All results below come from a machine-learned surrogate that estimates what the named method would give; none is a calculation or measurement. Some random noise has been added.

As for the Mn_i defect trapped by a complex of one vacancy and four Ga on adjoining lattice sites in Ge (Fd-3m), the interstitial detachment energy (cost of moving the added interstitial far from the cluster, all species neutral) with ML-estimated HSE06 comes out at 2.6 eV.
For reference, the ML-estimated HSE06 neutral-pair binding energy for a defect pair in ZrO2 with a single Au atom replacing Zr next to an extra Au atom between lattice sites is 1.0 eV.
According to ML-estimated r2SCAN+rVV10, the relaxed film-substrate work of separation for the Rh(111)/β-gallia-type Ga2O3(100) junction incorporating N at a coverage of 1/2 ML (remark: this method failed a lab check: a work of adhesion's change between two substrates) equals 0.5 J/m².
Entry for the nearest-neighbour configuration of one Pt atom in an interstitial position and B at an interstitial site in Ga2O3 (C2/m): ML-estimated HSE06 pair binding energy (energy of the isolated neutral defects minus that of the neutral pair) = 1.0 eV.
Question: For an interface between amorphous Zr0.7La0.3O1.85 and Si(001) containing the Se_Si substitutional defect (remark: an idealized interface; a learned potential made the glass), what is the interface segregation energy (referenced to the dopant inside the semiconductor, negative if the best interface site attracts it) in ML-estimated r2SCAN? Answer: -0.70 eV.
System: Si containing one Ti atom in an interstitial position attached to a monovacancy with one Zn substituted in its first shell; functional: ML-estimated HSE06; trapping energy (energy released when the neutral cluster binds one more neutral interstitial): 2.7 eV.
The pair binding energy obtained with ML-estimated HSE06 for a pair of adjacent defects in LaAlO3 comprising an empty O lattice site and W occupying one Al site (remark: all defects neutral) is about 0.4 eV.
For the first-neighbour pair formed by an extra B atom between lattice sites and an interstitial Ta atom in silicon, we find the ML-estimated HSE06 neutral binding energy (referenced to the two isolated neutral defects, positive if pairing is favoured) to be 2.1 eV.
Going by ML-estimated HSE06, the total binding energy (fully separated minus clustered, neutral charge states throughout) for a vacancy decorated with one Sb and one Al on adjacent substitutional sites in Si should be 3.1 eV.
